Calculated results with some random noise added

{"compound": "polar orthorhombic HfO2", "system": "N-on-O substitution directly beside a single Sc atom replacing Hf", "method": "approximate HSE06", "remark": "the host may rearrange around N_O–Sc_Hf(+4); N_O–Sc_Hf(+4) may not be converged", "location of ε(+4/+3) above the valence band edge [eV]": 1.13}
{"compound": "monoclinic ZrO2", "system": "Mg_Zr-Mg_Zr complex", "method": "approximate HSE06", "-2/-4 level, VBM-referenced [eV]": 2.08}
{"compound": "wurtzite GaN", "system": "As_N-Zn_Ga complex", "method": "approximate HSE06", "remark": "As_N–Zn_Ga(+3) can rearrange into a lower defect; As_N–Zn_Ga can rearrange into a lower defect", "transition level above valence band (+3/+1) [eV]": 0.46}
{"compound": "bixbyite In2O3", "system": "complex of substitutional Al on the In site and Mg substituting for In at nearest-neighbour separation", "method": "approximate HSE06", "remark": "the host may rearrange around Al_In–Mg_In(+1); the host may rearrange around Al_In–Mg_In(+2)", "ε(+2/+1) referenced to the valence band edge [eV]": 0.29}
{"compound": "HfZrO4", "space_group": "Pc", "system": "substitutional Y on the Zr site as a nearest neighbour of W on the Hf sublattice, an ordered alloy", "method": "approximate HSE06", "transition level above valence band (-1/-2) [eV]": 5.07}
{"compound": "diamond cubic Si", "system": "As-on-Si substitution as a nearest neighbour of Zn occupying one Si site", "method": "approximate HSE06", "thermodynamic +1/0 level above the valence band [eV]": -0.01}
{"compound": "wurtzite AlN", "system": "1NN complex of Ga on the Al sublattice with a single N interstitial", "method": "approximate HSE06", "-1/-3 thermodynamic level (from VBM) [eV]": 4.85}
{"compound": "2H-MoS2", "space_group": "P63/mmc", "system": "missing Mo atom", "method": "approximate HSE06", "position of the 0/-1 level above the VBM [eV]": 0.01}
{"compound": "beta-Ga2O3", "space_group": "C2/m", "system": "nearest-neighbour configuration of substitutional N on the O site and a single C atom replacing O", "method": "approximate HSE06", "remark": "C_O–N_O(+4) may not be converged; the host may rearrange around C_O–N_O(+4)", "transition level above valence band (+4/+3) [eV]": 0.77}
{"compound": "α-quartz SiO2", "system": "first-neighbour pair formed by the Li_i defect and one Zr atom in place of a host Si atom", "method": "approximate HSE06", "remark": "the host may rearrange around Zr_Si–Li_i(-1)", "transition level above valence band (0/-1) [eV]": 6.27}
{"compound": "α-Al2O3", "system": "Ga on Al's site next to N on O's site", "method": "approximate HSE06", "transition level above valence band (+2/+1) [eV]": 1.22}
{"compound": "rhombohedral LaAlO3", "system": "Al vacancy", "method": "approximate HSE06", "ε(0/-3) above the valence band maximum [eV]": 1.31}
{"compound": "3C-SiC", "space_group": "F-43m", "system": "N on C's site next to a vacancy of Si", "method": "approximate HSE06", "transition level for +1/0 relative to the VBM [eV]": -0.12}
{"compound": "orthorhombic Si2N2O", "system": "O_N-V_Si pair", "method": "approximate HSE06", "remark": "O_N–v_Si can rearrange into a lower defect", "position of the +1/0 level above the VBM [eV]": 1.68}
{"compound": "cubic BN", "system": "carbon atom occupying a boron site beside substitutional carbon on the boron sublattice", "method": "approximate HSE06", "energy of the +2/+1 transition above the valence band top [eV]": 3.62}
{"compound": "wurtzite BeO", "system": "H_i defect in the first coordination shell of substitutional Li on the Be site", "method": "approximate HSE06", "transition level above valence band (+1/0) [eV]": 0.15}